Machine-learning estimates, not calculations

At the ML-predicted r²SCAN+rVV10 level, RbBr(110) [Fm-3m]/KErTe2(10-14) [R-3m] shows an interface separation energy of 0.32 J m⁻².

According to ML-predicted r²SCAN+rVV10, ZnF2(100) [P4_2/mnm]/InSb(100) [F-43m] has an interface separation energy of 0.55 J m⁻².

According to ML-predicted r²SCAN+rVV10, Pm-3m VRh3(110) on P63/mmc TlInS2(0001) (remark: this method failed a lab check: work of separation) has an interface separation energy of 1.85 J m⁻².

At the ML-predicted r²SCAN+rVV10 level, Fm-3m RbF(100) on Pnma SrHfO3(010) shows an interface separation energy of 1.76 J m⁻².

At the ML-predicted r²SCAN+rVV10 level, NbGe2(10-10) [P6_222]/SrCN2(11-20) [R-3m] (remark: this method failed a lab check: work of separation) shows an interface separation energy of 1.03 J m⁻².

At the ML-predicted r²SCAN+rVV10 level, Fm-3m TaN(100) on P63/m Ba4Ta2O9(10-12) (remark: this method failed a lab check: work of separation) shows an interface separation energy of 1.06 J m⁻².

According to ML-predicted r²SCAN+rVV10, Fm-3m Cu(100) on R-3m SrSn2As2(0001) has an interface separation energy of 1.33 J m⁻².

According to ML-predicted r²SCAN+rVV10, ScPd3(110) [Pm-3m]/Mo3Al2C(110) [P4_132] has an interface separation energy of 4.22 J m⁻².

At the ML-predicted r²SCAN+rVV10 level, NbRu(110) [P4/mmm]/Ti3O(0001) [P-31c] shows an interface separation energy of 4.88 J m⁻².

According to ML-predicted r²SCAN+rVV10, Nb3B2(110) [P4/mbm]/NdSb(100) [Fm-3m] has an interface separation energy of 2.4 J m⁻².

At the ML-predicted r²SCAN+rVV10 level, YNbO4(010) [C2/c]/ZrMo2O8(11-1) [C2/c] shows an interface separation energy of 1.59 J m⁻².

According to ML-predicted r²SCAN+rVV10, TiN(100) [Fm-3m]/CuAl(11-2) [C2/m] has an interface separation energy of 1.43 J m⁻².

According to ML-predicted r²SCAN+rVV10, Fm-3m NaCl(110) on Pnma PrScO3(100) has an interface separation energy of 0.92 J m⁻².

According to ML-predicted r²SCAN+rVV10, Rh2P(111) [Fm-3m]/MnIr(112) [P4/mmm] has an interface separation energy of 3.44 J m⁻².

According to ML-predicted r²SCAN+rVV10, TiGa3(001) [I4/mmm]/TaB2(0001) [P6/mmm] has an interface separation energy of 4.61 J m⁻².

At the ML-predicted r²SCAN+rVV10 level, Nb5N6(0001) [P6_3/mcm]/Mg2Si(111) [Fm-3m] (remark: this method failed a lab check: work of separation) shows an interface separation energy of 2.15 J m⁻².

According to ML-predicted r²SCAN+rVV10, NiSi2(111) [Fm-3m]/GaP(111)B [F-43m] (remark: this method failed a lab check: work of separation) has an interface separation energy of 1.67 J m⁻².

At the ML-predicted r²SCAN+rVV10 level, WO3(001) [P4/nmm]/K3OI(100) [Pm-3m] shows an interface separation energy of 2.15 J m⁻².

According to ML-predicted r²SCAN+rVV10, PtSn2(111) [Fm-3m]/SmSI(0001) [R-3m] (remark: this method failed a lab check: work of separation) has an interface separation energy of 0.35 J m⁻².

At the ML-predicted r²SCAN+rVV10 level, Ag2O3(010) [Fdd2]/MgGeN2(010) [Pna2_1] shows an interface separation energy of 2.57 J m⁻².

According to ML-predicted r²SCAN+rVV10, Cmcm CrB(010) on Fm-3m LaH2(111) has an interface separation energy of 2.24 J m⁻².

At the ML-predicted r²SCAN+rVV10 level, WB2(0001) [P6_3/mmc]/Au(111) [Fm-3m] shows an interface separation energy of 4.23 J m⁻².

According to ML-predicted r²SCAN+rVV10, ZrTe2(0001) [P-3m1]/Rb2PtCl6(111) [Fm-3m] (remark: this method failed a lab check: work of separation) has an interface separation energy of 0.24 J m⁻².

According to ML-predicted r²SCAN+rVV10, Fm-3m HoN(100) on P21/c ZrO2(110) has an interface separation energy of 1.39 J m⁻².

At the ML-predicted r²SCAN+rVV10 level, BaS(100) [Fm-3m]/ZnSb2O6(100) [P4_2/mnm] shows an interface separation energy of 0.97 J m⁻².

According to ML-predicted r²SCAN+rVV10, C2/m TaAs2(10-1) on I4/mmm TaNi2(001) has an interface separation energy of 2.89 J m⁻².

According to ML-predicted r²SCAN+rVV10, Mo2C(010) [Pbcn]/PrHg(111) [Pm-3m] has an interface separation energy of 3.16 J m⁻².

At the ML-predicted r²SCAN+rVV10 level, Fm-3m HfB12(100) on P6/mmm NdGa2(0001) shows an interface separation energy of 3.45 J m⁻².

At the ML-predicted r²SCAN+rVV10 level, P42/mnm RuO2(100) on Pnma K2SO4(001) (remark: this method failed a lab check: work of separation) shows an interface separation energy of 0.38 J m⁻².

At the ML-predicted r²SCAN+rVV10 level, Mg-terminated aluminium diboride-type MgB2(0001) covered by La(001) (remark: this method has passed no lab check, and failed one on pairs that react) shows a work of interfacial separation per unit area of 1.6 J m⁻².

At the ML-predicted r²SCAN+rVV10 level, Na(110) [Im-3m]/NaCl(100) [Fm-3m] (remark: this method failed a lab check: work of separation) shows an interface separation energy of 0.13 J m⁻².

According to ML-predicted r²SCAN+rVV10, P63/mmc Li3As(0001) on Fm-3m CeO2(111) has an interface separation energy of 0.97 J m⁻².